Estimates, from a fitted model

# ML-estimated band gap [eV]; ML-estimated energy of formation [eV atom⁻¹]; ML-estimated static dielectric constant; ML-estimated Debye temperature θ_D [kelvin]; ML-estimated ion-clamped dielectric constant
Sr0.15Eu0.85Se is 2.08, -2.31, 12, 224, 5.9
Co0.0275Cd0.0825Fe2.865O4 is 1.73, -1.67, 21, 527, 6.2
BaLi2Ge0.63Sn0.37Se4 is 2.26, -1.31, 11, 219, 5.1
Li1.2As0.1Se1.8 is 1.58, -0.81, 12, 222, 5.7
K0.05Rb0.95InTe3O8 is 3.90, -1.43, 15, 232, 3.7
AgTbAs4O12 is 3.56, -1.74, 9, 358, 3.2
MgNi3O4 is 3.85, -1.72, 10, 656, 4.5
Tl0.3In0.8Sn0.7Se2 is 1.18, -0.52, 53, 178, 12
Sr4N8Si15 is 1.28, -0.61, 14, 531, 8
NaMnBr3 is 4.29, -1.47, 7.5, 161, 3.2
Cs2SnI0.47Cl5.53 (Fm-3m, No. 225) is 3.53, -1.72, 6.5, 129, 2.9
SrZnHgGeSe5 is 2.03, -0.86, 14, 198, 6.9
CsCeCdS3 (Cmcm, No. 63) is 2.67, -1.73, 11, 192, 4.2
Mg0.75Ni0.25WO4 is 3.38, -2.41, 13, 454, 4.3
TaCa2SmS6 is 1.55, -1.94, 27, 300, 7.3
NiSe0.97O0.03 is 0.19, -0.41, 20, 281, 16
Nd2O8SW is 3.86, -2.81, 14, 354, 3.9
Sc10Zn2Se17 is 1.32, -1.75, 16, 280, 7.4
In4Si3S12 is 2.99, -0.79, 10, 247, 5.5
Ni0.06Cu3.94O3 is 1.45, -0.72, 7.4, 283, 6.6
La8Nb7Se22 is 0.49, -1.63, 23, 234, 12
O9Ta3Ti is 2.69, -3.07, 44, 444, 5.5
Ca3SbP is 1.34, -1.25, 19, 326, 9
TmLaSe2O is 2.09, -2.82, 21, 247, 6.3